The following values are all machine-learning estimates of the named functional's results, rather than calculations or measurements. Some random noise has been added.

What does ML-r²SCAN give for the interfacial segregation energy of one boron atom in an interstitial position at the Ni₂B/Si(100) interface (remark: an idealized interface)? -3.24 eV.
If you need the best-site segregation energy for an interstitial hydrogen atom at the boundary between Si(110) and a film of YGe (remark: an idealized interface), ML-r²SCAN gives -1.4 eV.
The segregation energy (energy change on moving the dopant from inside the semiconductor to its most stable interface site) obtained with ML-r²SCAN for the zinc interstitial sitting between the PtGe (MnP type) film and the Si(100) surface (remark: an idealized interface) is -2.1 eV.
ML-r²SCAN energy of segregation (dopant at the optimal interface site minus dopant in the semiconductor) for one boron atom in an interstitial position at the interface that Si(111) forms with Ir₂Si (remark: an idealized interface): -3.90 eV.
ML-r²SCAN predicts the interfacial dopant segregation energy for a substitutional phosphorus atom at the Si(110) face beneath a layer of LaGe (remark: an idealized interface) to be about -1.4 eV.
Property: segregation energy per atom (most stable interface position minus a position inside the semiconductor); system: nitrogen substituting for Si at the interface that Si(100) forms with Sc₂Pt (remark: an idealized interface); ML-r²SCAN value: about -2.9 eV.
The predicted bulk-to-interface transfer energy (dopant energy at the best interface site minus that in the semiconductor) for an extra titanium atom between lattice sites at the interface that Ge(110) forms with TiSi (remark: an idealized interface), using ML-r²SCAN, is about -2.46 eV.
Result for the iron interstitial at the SiGe(110) face beneath a layer of Re (remark: an idealized interface), ML-r²SCAN level, best-site segregation energy (interface minus semiconductor interior): -2.4 eV.
If ML-r²SCAN is used for an interstitial hydrogen atom at the interface of PtGe on Si(100) (remark: an idealized interface), the resulting bulk-to-interface transfer energy (dopant energy at the best interface site minus that in the semiconductor) is -1.0 eV.
Going by ML-r²SCAN, the segregation energy (energy change on moving the dopant from inside the semiconductor to its most stable interface site) for Ta (bcc) on SiGe(110) with substitutional gallium at the interface (remark: an idealized interface) should be about -0.30 eV.
Within ML-r²SCAN, the interface segregation energy (lowest-energy interface site minus semiconductor bulk site) for the Zr_i defect at an interface site in the WP₂/Si(111) stack (remark: an idealized interface) comes to -3.1 eV.
Density functional theory with ML-r²SCAN puts the interface segregation energy (referenced to the dopant inside the semiconductor, negative if the best interface site attracts it) for an interstitial sodium atom in the interfacial region of Rh₂Ge (Co2Si type)/Si(100) (remark: an idealized interface) at about -2.1 eV.
